Predictions of a model fitted to DFT

LuSI in No. 59 was studied in ML-DFT-HSE06, where its high-frequency polarizability α_∞ equals 12.7 Å³ per formula unit.

Mg4SiN4 in P-1 was studied in ML-r2SCAN + SOC, where its valence-band spin-splitting strength α_v equals 0.0000 eV Å.

A Sm substitutional on W in MoWS₄ in No. 164 was studied in ML-r2SCAN+rVV10 with HSE06 band edges (remark: further charges may be stable; 4f levels left out), where its E_CBM - E(+1/0) equals 1.46 eV.

Within ML-r2SCAN with HSE06 band edges, a Ge-on-P antisite in Ge₃P₄ in No. 215 (in the growth limit that most favours this defect) (remark: further charges may be stable) is found to have an E_f(q = -1, E_F = E_VBM) of 1.41 eV.

Mg6ZnPt5 in Cmmm was studied in ML-DFT-r2SCAN, where its absorption cross section per particle volume (C_abs/V) for a small sphere immersed in water, 400 to 700 nm equals 18.8 μm²/μm³.

Li₂Ta₈BMo₉F₄ in No. 2 was studied in ML-DFT-r2SCAN, where its minimum plasma frequency equals 1.37 eV.

Within ML-DFT-r2SCAN, InPdSr₄ in No. 15 is found to have an interband ε_2 at 0.5 eV of 57.

Y4AsSbSe2 in P2/m was studied in ML-r2SCAN+rVV10, where its ρ·λ equals 20.2 ×10⁻¹⁶ Ω m².

Within ML-DFT-r2SCAN, Rh₄Sc₂O₉ in No. 2 is found to have a stiffness coefficient c11 of 332 GPa.

LiTiCO₇P in No. 4 was studied in ML-DFT-r2SCAN, where its predicted E_g^dir equals 3.43 eV.

Within ML-r2SCAN+U, CsMo₂P₄O₁₄ in No. 2 is found to have a magnetic energy difference ΔE = E_other − E_FM (lowest-energy other order) of -2 meV per magnetic atom.

CoDySi₃ in No. 119 was studied in ML-DFT-r2SCAN, where its solar absorptance of an opaque sample equals 44.2 %.

CoTiB in No. 51 was studied in ML-DFT-r2SCAN, where its stiffness coefficient c44 equals 190.6 GPa.

In₃₆Au₁₇Pd in No. 123 was studied in ML-DFT-r2SCAN, where its stiffness coefficient c11 equals 100 GPa.

Within ML-DFT-r2SCAN, Co₈Fe₁₂Zr₃B₆ in No. 225 is found to have a site magnetic moment (max.) of 2.68 Bohr magnetons.

Nb₃Ta₂S₉ in No. 123 was studied in ML-r2SCAN+rVV10, where its interband ε_2 at 3 eV equals 7.23.

Bi₃Sb₂Ir₅I₁₂Br₁₈ in No. 1 was studied in ML-DFT-HSE06, where its predicted spin-orbit-corrected direct band-gap energy equals 1.85 eV.

Au₃Ni₁₂Ga₄Mn in No. 165 was studied in ML-DFT-r2SCAN, where its mean imaginary part of the interband dielectric function from 800 to 2500 nm equals 44.3.

Tl2CaCdBr6 in P3m1 was studied in ML-r2SCAN + SOC, where its SOC-induced conduction-band spin splitting equals 5.6 meV.

A neutral C monovacancy in Ge₃Al₄C₆ in No. 166 was studied in ML-DFT-r2SCAN, where its net magnetic moment of the vacancy supercell relative to the pristine supercell equals 0.003 Bohr magnetons.

CeSrNa₂Br₈ in No. 25 was studied in ML-r2SCAN + SOC, where its E_g (r2SCAN+SOC) equals 0.89 eV.

Within ML-r2SCAN+rVV10, P₁₀Te₃ in No. 166 is found to have a vibrational free energy F_vib at T = 200 K of 22.7 meV atom⁻¹.

BaLi6B4Sb2S15 in Amm2 was studied in ML-DFT-r2SCAN, where its sub-bandgap reflectance equals 0.136.

Within ML-DFT-r2SCAN, BeCu₃S₄ in No. 121 is found to have a Young's modulus (Y) of 67 GPa.